Calculated results with some random noise added

* monoclinic HfO2, Sn_{Hf}–Zr_{Hf} center: approximate HSE06 Eb (isolated defects minus complex) for neutral pair from neutral constituents -0.31 eV
* low quartz (SiO2), Ge_{Si}–S_{O} center: approximate HSE06 Eb (isolated defects minus complex) for (Ge_{Si}–S_{O}) (q = +1) formed from Ge_{Si} (q = 0) + S_{O} (q = +1) 0.17 eV
* α-Al2O3 (R-3c, no. 167), C_{O}–C_{O} center: approximate HSE06 (remark: C_O–C_O(+4) may not be converged; the host may rearrange around C_O–C_O(+4); a level of C_O–C_O may be missing) ε(2+/4+) − Ev 1.84 eV
* monoclinic ZrO2 (P21/c), C on O's site next to Y on Zr's site: approximate HSE06 (remark: C_O–Y_Zr(+5) may not be converged) ε(3+/5+) − Ev 2.53 eV
* monoclinic Ga2O3, Mg_{Ga}–N_{O} center: approximate HSE06 (remark: Mg_Ga–N_O(+1) is lower with its parts further apart; Mg_Ga–N_O(+1) has rearranged away from the named sites; the host may rearrange around Mg_Ga–N_O(+1)) ε(1+/3+) − Ev 1.72 eV